Compound  Space group  Case  Theory  Remark  Result
film of La(111) on SnO2(100)  -  -  ML-r2SCAN+rVV10  this method failed a lab check  work of separation 3.98 J/m^2
InF3  P-3c1  interstitial F  ML-r2SCAN with HSE06 band edges  further charges may be stable  (+1/0) CTL above the VBM 1.39 eV
CdSe  P63mc  temperature: 300  ML-DFT-r2SCAN  -  directionally averaged lattice thermal conductivity κl at 300 K for a monoisotopic composition (Peierls–Boltzmann equation, r2SCAN) 6.0 W m-1 K-1
GaP(110)–Cu2Sb interface  -  -  ML-DFT-r2SCAN  -  specific interfacial energy 0.78 J/m^2